ML estimates:

Q: What does ML-r²SCAN give for Y6MgAl in I4/mmm?
A: The compression modulus is 45.1 GPa.